Crystal  Method  Remark  Electron barrier from the first layer into the second [eV]
Sr0.5Pb0.5Zr0.75Ti0.25O3–PbTiO3 heterointerface, pseudomorphic on BaTiO3(001)  an ML model of a dielectric-dependent hybrid + spin-orbit coupling  this method failed a lab check  -0.94
BaSnO3–YInO3 heterointerface, pseudomorphic on LaScO3(001)  an ML model of a dielectric-dependent hybrid + spin-orbit coupling  this method failed a lab check  2.04
BaTiO3/LaInO3 on SrHf0.5Ti0.5O3(001)  an ML model of a dielectric-dependent hybrid + spin-orbit coupling  this method failed a lab check  1.64
PbZrO3–NaNb0.5Sb0.5O3 heterointerface, pseudomorphic on PbSnO3(001)  an ML model of a dielectric-dependent hybrid + spin-orbit coupling  this method failed a lab check  -0.55
β-Ga2O3–β-Al0.75In0.5Ga0.75O3 heterointerface, pseudomorphic on β-In0.5Ga1.5O3(−201)  an ML model of a dielectric-dependent hybrid + spin-orbit coupling  this method failed a lab check  0.42
β-(Al0.75Ga0.25)2O3–β-Al1.25In0.25Ga0.5O3 heterointerface, pseudomorphic on β-Al0.5Ga1.5O3(−201)  an ML model of a dielectric-dependent hybrid + spin-orbit coupling  this method failed a lab check  -0.47
La0.5Bi0.5InO3–CaTiO3 heterointerface, pseudomorphic on SrZrO3(001)  an ML model of a dielectric-dependent hybrid + spin-orbit coupling  this method failed a lab check  -0.95
KTaO3–NaTaO3 heterointerface, pseudomorphic on CaTiO3(001)  an ML model of a dielectric-dependent hybrid + spin-orbit coupling  this method failed a lab check  0.49
CaHfO3/K0.5Ag0.5TaO3 on AgTaO3(001)  an ML model of a dielectric-dependent hybrid + spin-orbit coupling  this method failed a lab check  -2.60
β-Al0.25In0.5Ga1.25O3/β-Al0.75In0.25GaO3 on β-Ga2O3(001)  an ML model of a dielectric-dependent hybrid + spin-orbit coupling  this method failed a lab check  0.63
Ba0.5Pb0.5HfO3–Ba0.5Pb0.5SnO3 heterointerface, pseudomorphic on KNbO3(001)  an ML model of a dielectric-dependent hybrid + spin-orbit coupling  this method failed a lab check  -1.15
KNbO3–SrGeO3 heterointerface, pseudomorphic on Sr0.5Pb0.5Zr0.25Ge0.75O3(001)  an ML model of a dielectric-dependent hybrid + spin-orbit coupling  this method failed a lab check  -0.62
β-Al0.75In0.25GaO3/β-Al0.75Ga1.25O3 on β-Al1.25Ga0.75O3(010)  an ML model of a dielectric-dependent hybrid + spin-orbit coupling  this method failed a lab check  0.35
Ba0.5Pb0.5Zr0.5Ti0.5O3–CaSnO3 heterointerface, pseudomorphic on GdScO3(001)  an ML model of a dielectric-dependent hybrid + spin-orbit coupling  this method failed a lab check  0.06
Ca0.5Pb0.5Zr0.5Hf0.5O3–KTaO3 heterointerface, pseudomorphic on AgNbO3(001)  an ML model of a dielectric-dependent hybrid + spin-orbit coupling  this method failed a lab check  -1.87
La0.5Bi0.5Al0.25Sc0.75O3/PbTi0.75Ge0.25O3 on NaSbO3(001)  an ML model of a dielectric-dependent hybrid + spin-orbit coupling  this method failed a lab check  -0.92
K0.5Ag0.5SbO3–Sr0.5Ca0.5Hf0.25Sn0.75O3 heterointerface, pseudomorphic on BaSn0.5Ge0.5O3(001)  an ML model of a dielectric-dependent hybrid + spin-orbit coupling  this method failed a lab check  3.24
KTaO3–NaTaO3 heterointerface, pseudomorphic on SrSn0.5Ti0.5O3(001)  an ML model of a dielectric-dependent hybrid + spin-orbit coupling  this method failed a lab check  0.40
BiYO3–Sr0.5Pb0.5ZrO3 heterointerface, pseudomorphic on KNbO3(001)  an ML model of a dielectric-dependent hybrid + spin-orbit coupling  this method failed a lab check  0.28
BaSnO3–SrZrO3 heterointerface, pseudomorphic on SrSnO3(001)  an ML model of a dielectric-dependent hybrid + spin-orbit coupling  this method failed a lab check  2.64
PbZr0.25Hf0.75O3–KNbO3 heterointerface, pseudomorphic on BiScO3(001)  an ML model of a dielectric-dependent hybrid + spin-orbit coupling  this method failed a lab check  -1.18
Ba0.5Ca0.5SnO3/BiScO3 on KTaO3(001)  an ML model of a dielectric-dependent hybrid + spin-orbit coupling  this method failed a lab check  0.94
Ba0.5Sr0.5HfO3–BaTiO3 heterointerface, pseudomorphic on BaSnO3(001)  an ML model of a dielectric-dependent hybrid + spin-orbit coupling  this method failed a lab check  -2.19
AgNbO3–LaAl0.75Lu0.25O3 heterointerface, pseudomorphic on LaAl0.75Lu0.25O3(001)  an ML model of a dielectric-dependent hybrid + spin-orbit coupling  this method failed a lab check  3.24
β-Al0.75In0.5Ga0.75O3/β-Al0.5Ga1.5O3 on β-Al0.5Ga1.5O3(−201)  an ML model of a dielectric-dependent hybrid + spin-orbit coupling  this method failed a lab check  0.21
β-Al1.5In0.25Ga0.25O3/β-AlIn0.5Ga0.5O3 on β-AlGaO3(010)  an ML model of a dielectric-dependent hybrid + spin-orbit coupling  this method failed a lab check  -1.05
BaZr0.75Sn0.25O3–SrHf0.25Ti0.75O3 heterointerface, pseudomorphic on PbSnO3(001)  an ML model of a dielectric-dependent hybrid + spin-orbit coupling  this method failed a lab check  -1.64
KTaO3–Ba0.5Pb0.5TiO3 heterointerface, pseudomorphic on AgNbO3(001)  an ML model of a dielectric-dependent hybrid + spin-orbit coupling  this method failed a lab check  -0.16
β-Al0.75In0.5Ga0.75O3/β-In0.25Ga1.75O3 on β-Al0.25In0.25Ga1.5O3(001)  an ML model of a dielectric-dependent hybrid + spin-orbit coupling  this method failed a lab check  -0.22
PbSnO3–KNb0.5Sb0.5O3 heterointerface, pseudomorphic on PbSnO3(001)  an ML model of a dielectric-dependent hybrid + spin-orbit coupling  this method failed a lab check  0.34
K0.5Ag0.5TaO3–AgTa0.75Nb0.25O3 heterointerface, pseudomorphic on NdGaO3(001)  an ML model of a dielectric-dependent hybrid + spin-orbit coupling  this method failed a lab check  -0.24
Ba0.5Ca0.5Zr0.5Hf0.5O3–Sr0.5Ca0.5Zr0.5Ti0.5O3 heterointerface, pseudomorphic on LaAl0.75In0.25O3(001)  an ML model of a dielectric-dependent hybrid + spin-orbit coupling  this method failed a lab check  -0.87